Estimated by a model fitted to DFT

crystal & functional & remark & work per unit area to separate the interface into two free surfaces [J/m²] \\
\hline
I4/mmm diplatinum silicide (101) deposited on Cmce LaOS(111) & surrogate r2SCAN+rVV10 & this method failed a lab check: work of separation & 1.02 \\
Pm-3m AuZn(100) deposited on P2$_{1}$/c Ba$_{3}$P$_{14}$(010) & surrogate r2SCAN+rVV10 & this method failed a lab check: work of separation & 0.93 \\
Pm-3m LaZn(100) on I4/mmm In(110) & surrogate r2SCAN+rVV10 & - & 1.91 \\
P-42$_{1}$c tetrapalladium sulfide (100) deposited on F-43m beryllium selenide (110) & surrogate r2SCAN+rVV10 & this method failed a lab check: work of separation & 1.43 \\
R-3m RbSmS$_{2}$(0001) deposited on I4/mmm Ba$_{2}$ZrO$_{4}$(001) & surrogate r2SCAN+rVV10 & - & 0.23 \\
Fd-3m dititanium carbide (100) deposited on P2$_{1}$/c Co$_{2}$Al$_{9}$(001) & surrogate r2SCAN+rVV10 & - & 3.7 \\
P6/mmm SrPd$_{5}$(10-10) deposited on P4/mmm TaRu(111) & surrogate r2SCAN+rVV10 & - & 4.89 \\
Fm-3m copper(100) deposited on Cmcm YGe(010) & surrogate r2SCAN+rVV10 & - & 2.56 \\